Estimates, from a fitted model

# ML-estimated elastic constant C11 [gigapascals]
EuIF = 70
TeCl₂ (P4₁2₁2) = 20.3
InCO₃ = 199
Fe₀.₁₇Ni₀.₈₃ = 248
Fe₀.₇₂Mn₀.₂₈ (Fm3̄m) = 181
Ge₀.₉₈Rh₀.₀₂ = 112
Zn₀.₁Mg₁.₉Si = 118
RbNaO = 76